{"formula": "AlYSe3", "sg": "#40", "xc": "ML-HSE", "predicted band gap with SOC [eV]": 2.63}